Machine-learning estimates, not calculations

estimated r²SCAN+rVV10 run on Mo₂N(001)/ScSi(111) stack finished: W_sep = 3.07 J m-2
estimated r²SCAN+rVV10 run on Fm-3m ThP(100) on Fm-3m Au(111) finished: W_sep = 2.03 J m-2